{"compound": "RuAl(110) on Ta2O5(100) (B-type pentoxide structure)", "method": "ML-r²SCAN+rVV10", "remark": "this method failed a lab check", "reversible work per unit area to separate the interface into two free surfaces [J m⁻²]": 1.3}